# Output of a DFT surrogate for known or invented materials

Sr3Cd2Cu5Br9Cl6 [P-1, #2] | ML-r2SCAN+SOC | energy separation of the spin-split conduction bands: 0.0 meV
Li8Cu4C8O5 [Fdd2, #43] | ML-r2SCAN+SOC | energy separation of the spin-split conduction bands: 0.0 meV
Li2BeCl4 [I-42d, #122] | ML-r2SCAN+SOC | energy separation of the spin-split conduction bands: 0.0 meV
RuSeS [P213, #198] | ML-r2SCAN+SOC | energy separation of the spin-split conduction bands: 0.2 meV
C5H4BaN2O5 [P-1] | ML-r2SCAN+SOC | energy separation of the spin-split conduction bands: 0.0 meV
Na2Zr7Al2Si6N20 [P21/c, #14] | ML-r2SCAN+SOC | energy separation of the spin-split conduction bands: 0.0 meV
Ga2S3 [P-31m] | ML-r2SCAN+SOC | energy separation of the spin-split conduction bands: 0.0 meV
C4H12AlLi [P21/c, #14] | ML-r2SCAN+SOC | energy separation of the spin-split conduction bands: 0.0 meV
BiAs2O6F [R3, #146] | ML-r2SCAN+SOC | energy separation of the spin-split conduction bands: 98.1 meV
Sr3Ga3N5 [C2/c, #15] | ML-r2SCAN+SOC | energy separation of the spin-split conduction bands: 0.0 meV
Ba3Ra3Te4F4 [P-1] | ML-r2SCAN+SOC | energy separation of the spin-split conduction bands: 0.0 meV
Fr8H4I3BrO4 [P21/m, #11] | ML-r2SCAN+SOC | energy separation of the spin-split conduction bands: 0.0 meV
Rb2Ca(SeO3)2 [R-3m, #166] | ML-r2SCAN+SOC | energy separation of the spin-split conduction bands: 0.0 meV
CaCo2O2F6 [P63mc, #186] | ML-r2SCAN+SOC | energy separation of the spin-split conduction bands: 0.0 meV
ZnRhKF6 [P42nm] | ML-r2SCAN+SOC | energy separation of the spin-split conduction bands: 0.2 meV
RbPb2Nb3O10 [P4/mmm] | ML-r2SCAN+SOC | energy separation of the spin-split conduction bands: 0.0 meV
C18H6F18N2 [P-1, #2] | ML-r2SCAN+SOC | energy separation of the spin-split conduction bands: 0.0 meV
YHTe [P-6m2, #187] | ML-r2SCAN+SOC | energy separation of the spin-split conduction bands: 0.0 meV
RbLuGeSe3 [P21/m] | ML-r2SCAN+SOC | energy separation of the spin-split conduction bands: 0.0 meV
BaSrGe [P4/nmm, #129] | ML-r2SCAN+SOC | energy separation of the spin-split conduction bands: 0.0 meV
ZnN4H8Se [P-1, #2] | ML-r2SCAN+SOC | energy separation of the spin-split conduction bands: 0.0 meV
Ca5SnSe6 [C2/m, #12] | ML-r2SCAN+SOC | energy separation of the spin-split conduction bands: 0.0 meV
FrHIF [Cm] | ML-r2SCAN+SOC | energy separation of the spin-split conduction bands: 0.1 meV
Zn4GeS4O4 [P63/m, #176] | ML-r2SCAN+SOC | energy separation of the spin-split conduction bands: 0.0 meV
Ca5Nb4O15 [Aem2, #39] | ML-r2SCAN+SOC | energy separation of the spin-split conduction bands: 0.1 meV
Ba7H4N4O3Mg [P21/c] | ML-r2SCAN+SOC | energy separation of the spin-split conduction bands: 0.0 meV
Ac2Sc4S9 [P-3c1, #165] | ML-r2SCAN+SOC | energy separation of the spin-split conduction bands: 0.0 meV
ZrNb3O6 [R-3] | ML-r2SCAN+SOC | energy separation of the spin-split conduction bands: 0.0 meV
Ba4Ti3O10 [Pbca] | ML-r2SCAN+SOC | energy separation of the spin-split conduction bands: 0.0 meV
C18Na12Lu2O14 [P-1, #2] | ML-r2SCAN+SOC | energy separation of the spin-split conduction bands: 0.0 meV
SrHgAl2I8 [R-3] | ML-r2SCAN+SOC | energy separation of the spin-split conduction bands: 0.0 meV
K2BaThTe4 [P2/m, #10] | ML-r2SCAN+SOC | energy separation of the spin-split conduction bands: 0.0 meV